Estimated by a model fitted to DFT

Q: What does ML-predicted r2SCAN+rVV10 give for P63/mmc Be(10-11) on Pbcn W2C(111)?
A: The work per unit area to separate the interface into two free surfaces is 4.1 J m⁻².

Task: estimate the ML-predicted r2SCAN+rVV10 result for Y3TaO7(110) with an YI3(0001) overlayer.
Answer: work per unit area to separate the interface into two free surfaces 0.3 J m⁻²